Machine-learning estimates, not calculations

HfZrO4 [Pc], substitutional N on the O site adjacent to Ca on the Zr sublattice, an ordered alloy; surrogate HSE06 (remark: shallow levels aren't counted); transition level above valence band (0/-1): 2.25 eV
BeO, mobile interstitial Cr, q = +2, wurtzite; ML-predicted HSE06; migration barrier: 1.63 eV
diamond cubic Si [Fd-3m], Cu at an interstitial site immediately neighbouring one Si atom in an interstitial position; ML-HSE06; charge-conserving binding energy for Cu_i(+1) + Si_i(+1) → Cu_i–Si_i(+2): 0.35 eV
rutile GeO2, first-neighbour pair formed by Cu substituting for Ge and substitutional P on the O site; ML-HSE06 (remark: shallow levels aren't counted); transition level above valence band (+2/+1): 1.78 eV
hexagonal La2O3, interstitial Ni atoms [+1]; surrogate HSE06; diffusion barrier: 0.64 eV
tetragonal SrTiO3 [I4/mcm], Cr_i interstitial beside Fe in place of one Sr atom; ML-HSE06 (remark: shallow levels aren't counted); ε(0/-1) referenced to the valence band edge: 3.25 eV
HfO2 [Pca21], carbon substituting for oxygen paired with tellurium in place of one oxygen atom; ML-predicted HSE06 (remark: shallow levels aren't counted); thermodynamic charge transition level (-2/-4) from the valence band: 5.88 eV
3C-SiC [F-43m], Pt on Si's site next to interstitial vanadium (V, which isn't a vacancy); estimated HSE; complex binding energy (isolated defects minus complex) for Fermi level in the middle of the gap: 2.54 eV
bixbyite Sc2O3, single Cu interstitial and the Li_Sc substitutional defect side by side; ML-estimated HSE06 (remark: shallow levels aren't counted); transition level for +1/0 relative to the VBM: 1.16 eV
ZrO2 [P42/nmc], Pd atom at an interstitial site, q = +1, tetragonal; ML-estimated r2SCAN; activation energy for migration: 1.64 eV
zinc-blende GaAs, complex of As in place of one Ga atom and Sn replacing a Ga atom; ML-HSE06; binding energy of the +1 complex: 0.11 eV
wurtzite AlN, substitutional Mn on the Al site in the first coordination shell of one Sr atom in place of a host Al atom; ML-predicted HSE06 (remark: shallow levels aren't counted); transition level above valence band (+1/0): 1.22 eV
zinc-blende AlAs, mobile interstitial Mo carrying total charge 0; estimated r2SCAN; migration enthalpy: 1.44 eV
In0.5Ga0.5As, with In and Ga in alternate (001) planes (the real alloy is mostly random), Ti on the Ga site next to interstitial Ga; estimated HSE06; binding energy of the +2 complex: -0.01 eV
germanium, Sb occupying one Ge site and the F-on-Ge substitution side by side; estimated HSE06 (remark: shallow levels aren't counted); CBM-referenced depth of ε(+1/0): 0.47 eV
α-Al2O3, Sn on Al's site next to a vacancy of Al; ML-predicted HSE06; binding energy (positive if they attract) (Sn_Al(+1) + v_Al(+1) → Sn_Al–v_Al(+2)): 0.25 eV
bixbyite In2O3, H atom at an interstitial site beside substitutional S on the O sublattice; ML-HSE06; charge-conserving binding energy for S_O(+2) + H_i(+1) → S_O–H_i(+3): -0.45 eV
β-Ga2O3, substitutional Li on the Ga site and a single Br atom replacing O on neighbouring sites; estimated HSE06; binding energy, neutral complex from neutral partners: 4.31 eV
Si2N2O [Cmc21], mobile interstitial Bi in the +1 charge state, orthorhombic; surrogate r2SCAN; energy barrier for diffusion (excluding formation): 0.92 eV
ZnTe [F-43m], complex of Hf at a site normally held by Zn and P on the Te sublattice at nearest-neighbour separation; surrogate HSE06; binding energy (positive if they attract) (Hf_Zn(+2) + P_Te(-1) → Hf_Zn–P_Te(+1)): 0.93 eV
LiTaO3 [R3c], H migration by the interstitial mechanism, rhombohedral, charge -1; estimated r2SCAN; diffusion barrier: 0.81 eV
2H-MoS2, substitutional Ga on the Mo site as a nearest neighbour of Se occupying one S site; ML-predicted HSE06 (remark: shallow levels aren't counted); thermodynamic charge transition level (-1/-2) from the valence band: 0.58 eV
wurtzite GaN, +5 state of interstitial As; ML-estimated HSE06; migration energy: 2.15 eV
zinc-blende ZnS, La occupying one Zn site paired with the Zn monovacancy at nearest-neighbour distance; ML-HSE06; binding energy (positive if they attract) (between neutral defects): 3.28 eV